Machine-learning estimates, not calculations

Formula & Symmetry & System & Method & Migration barrier [eV] \\
\hline
4H-SiC & - & V_{C}-mediated Hf_{C} diffusion, charge state +1 & ML-estimated DFT-HSE06 & 5.56 \\
La2O3 & P-3m1 & Sc migration by the interstitial mechanism, hexagonal, charge +3 & surrogate DFT-r2SCAN & 1.4 \\